A fitted model's guesses for possibly hypothetical materials.

IrO2 on InGaAs2(001) by ML-r2SCAN meta-GGA -> interface energy -1.27 J m-2